formula  space group  case  method  remark  (+/0) thermodynamic transition level above the valence band edge [eV]
Ac9In2GaN12  P-1  Fe on Ga's site  ML-r²SCAN with HSE06 band edges  further charges may be stable  1.0